La₃NdF₁₂ sample notes — ML-estimated elastic constant C12 should be 75 GPa.
The ML-estimated elastic constant C12 associated with NbSbMo is 120 gigapascals.